Learned estimates of DFT results for materials that may not exist (not calculations)

* Al₂Se₃ (Pnma, No. 62), Se antisite on the Al site, under the most favorable growth conditions for the defect: ML-r2SCAN+rVV10 with HSE06 band edges (remark: further charges may be stable) formation energy ΔEf with the Fermi level at the center of the bandgap 1.09 eV
* Sr₄Ca₂Zn₃N₆ (P4̄, No. 81), Sr interstitial, under the most favorable growth conditions for the defect: ML-r2SCAN+rVV10 with HSE06 band edges (remark: further charges may be stable) formation energy ΔEf with the Fermi level at the center of the bandgap 3.12 eV
* YTaO4 (C2/c), interstitial H, in the growth that favours it most: ML-r2SCAN with HSE06 band edges (remark: further charges may be stable) formation energy ΔEf with the Fermi level at the center of the bandgap 0.98 eV
* CdS (F-43m), Br on S's site, in the growth that favours it most: ML-r2SCAN with HSE06 band edges (remark: further charges may be stable) formation energy ΔEf with the Fermi level at the center of the bandgap -0.36 eV
* AgIn3As2Te2 (P-4m2), interstitial H: an ML model of the study of a defect (r2SCAN+rVV10, against HSE06's band edges) (remark: further charges may be stable) defect formation energy for a midgap Fermi level, minimized over the allowed atomic chemical potentials 1.41 eV
* AgIn₂PSe₂ (I4̄m2, No. 119), Ca at the In position, under the most favorable growth conditions for the defect: ML-r2SCAN+rVV10 with HSE06 band edges (remark: further charges may be stable) formation energy ΔEf with the Fermi level at the center of the bandgap 1.87 eV
* ZnInAsTe (R3m, No. 160), Zn antisite on the Te site, under the most favorable growth conditions for the defect: ML-r2SCAN+rVV10 with HSE06 band edges (remark: further charges may be stable) formation energy ΔEf with the Fermi level at the center of the bandgap 2.16 eV
* ZnGaPS (R3m, No. 160), Ga vacancy, under the most favorable growth conditions for the defect: ML-r2SCAN with HSE06 band edges (remark: further charges may be stable) formation energy ΔEf with the Fermi level at the center of the bandgap 2.68 eV
* ZnSnO₃ (R3c, No. 161), H at an interstitial site: an ML model of the study of a defect (r2SCAN, against HSE06's band edges) (remark: further charges may be stable) defect formation energy for a midgap Fermi level, minimized over the allowed atomic chemical potentials -0.40 eV
* LaBi₇O₁₂ (C2/c, No. 15), La interstitial, under the most favorable growth conditions for the defect: ML-r2SCAN with HSE06 band edges (remark: further charges may be stable) formation energy ΔEf with the Fermi level at the center of the bandgap 2.52 eV
* CsTa(AsO₄)₂ (C2/m, No. 12), As interstitial, under the most favorable growth conditions for the defect: ML-r2SCAN with HSE06 band edges (remark: further charges may be stable) formation energy ΔEf with the Fermi level at the center of the bandgap 1.53 eV
* La₃SbS₆ (Cmc2₁, No. 36), In at the Sb position, under the most favorable growth conditions for the defect: ML-r2SCAN+rVV10 with HSE06 band edges (remark: further charges may be stable) formation energy ΔEf with the Fermi level at the center of the bandgap 0.50 eV
* Ga₄Sb₃As (I4̄2m, No. 121), Li at an interstitial site: an ML model of the study of a defect (r2SCAN+rVV10, against HSE06's band edges) (remark: further charges may be stable) defect formation energy for a midgap Fermi level, minimized over the allowed atomic chemical potentials 0.53 eV
* HfOSe (P2₁3, No. 198), N at the O position, under the most favorable growth conditions for the defect: ML-r2SCAN with HSE06 band edges (remark: further charges may be stable) formation energy ΔEf with the Fermi level at the center of the bandgap 0.31 eV
* InP (R3m), interstitial S: an ML model of the study of a defect (r2SCAN, against HSE06's band edges) (remark: further charges may be stable) defect formation energy for a midgap Fermi level, minimized over the allowed atomic chemical potentials 2.15 eV
* Mg₂TeSe (I4̄2d, No. 122), I at the Te position, under the most favorable growth conditions for the defect: ML-r2SCAN+rVV10 with HSE06 band edges (remark: further charges may be stable) formation energy ΔEf with the Fermi level at the center of the bandgap -0.18 eV